Q: What does ML-r²SCAN give for TiRuNb2C4 in R-3m, #166?
A: The bulk modulus is 308 GPa.

Task: estimate the ML-r²SCAN result for GdTi8Si7O28 in P1, #1.
Answer: bulk modulus 147 GPa